These calculated values have been blurred a little, so none is exact

Task: estimate the approximate r2SCAN result for interstitial Ti in the 0 charge state in zinc-blende BAs (unpaired electrons: 2).
Answer: energy barrier for diffusion (excluding formation) (in all three dimensions) 2.76 eV

Q: What does approximate HSE06 give for the Ge_Al-Ge_Al pair in corundum (Al2O3)?
A: The thermodynamic 0/-2 level above the valence band is 5.93 eV.

Task: estimate the approximate HSE06 result for Na on the Cd site paired with a Na atom occupying a Cd site in sphalerite-type CdTe (remark: a lower state of Na_Cd–Na_Cd(0) may be missing).
Answer: transition level above valence band (0/-2) 0.75 eV

Q: What does approximate HSE06 give for the O vacancy beside the La vacancy in rhombohedral LaAlO3 in R-3c?
A: The E_B (neutral) is 7.57 eV.

Task: estimate the approximate HSE06 result for B at a Ga site paired with a Li atom at an interstitial site in wurtzite GaN in P63mc.
Answer: pair binding energy (B_Ga(0) + Li_i(+1) → B_Ga–Li_i(+1)) 0.2 eV

Q: What does approximate HSE06 give for a single Zr atom replacing Y next to Ge on the Y sublattice in cubic Y2O3 in Ia-3?
A: The reaction energy gain for Ge_Y(-1) + Zr_Y(0) → Ge_Y–Zr_Y(-1) is 0.77 eV.

Task: estimate the approximate HSE06 result for silicon in place of one indium atom paired with a gallium vacancy in In0.5Ga0.5As, with In and Ga in alternate (001) planes (the real alloy is mostly random) (remark: Si_In–v_Ga can rearrange into a lower defect; v_Ga can rearrange into a lower defect).
Answer: binding energy associated with Si_In(+1) + v_Ga(-2) → Si_In–v_Ga(-1) 0.67 eV

Task: estimate the approximate r2SCAN result for Ge substituting Ni and migrating via a Ni vacancy in Ni (fcc).
Answer: migration barrier (in all three dimensions) 1.2 eV